Learned estimates of DFT results for known or invented materials.

Q: What does ML-r²SCAN+rVV10 with HSE06 band edges give for P4/mbm YB4(100) on Pnma Sr3SiO(100) (remark: this method failed a lab check)?
A: The hole barrier is 0.10 eV.